Machine-learning estimates for real and hypothetical materials:

Crystal & Functional & Interface dipole [eV] \\
\hline
cubic MgAl2O4 (111) covered by tetragonal TeO2 (101), coincidence cell 2 & ML-r²SCAN+rVV10 & 1.87 \\
orthorhombic CaH2 (011) covered by cubic NaBr (100) & ML-r²SCAN+rVV10 & -0.24 \\
hexagonal MoSe2 (0001) covered by hexagonal AlN (0001)A & ML-r²SCAN+rVV10 & -0.06 \\
rhombohedral KDyS2 (10-14) covered by tetragonal BaO2 (001) & ML-r²SCAN+rVV10 & -0.77 \\
R3m InSe(0001) on I-42d CuGaSe2(110) & ML-r²SCAN+rVV10 & 0.03 \\
rhombohedral BaNiF6 (11-20) covered by cubic SiGe (110) & ML-r²SCAN+rVV10 & -2.33 \\
Fd-3m MgCu2(100) on Pmc21 ScAlN2(010) [wurtzite (10-10)] & ML-r²SCAN+rVV10 & 1.86 \\
orthorhombic BiNbO4 (010) covered by rhombohedral RbTbS2 (10-14) & ML-r²SCAN+rVV10 & 0.62 \\